# Output of a DFT surrogate for real and hypothetical materials

At the ML-r²SCAN level, Cu4ZrSc5 [P4/mmm] shows a min. plasma freq. of 2.6 eV.

According to ML-r²SCAN, BaSrZn10 [Pmmm] has a density of 6.4 g cm⁻³.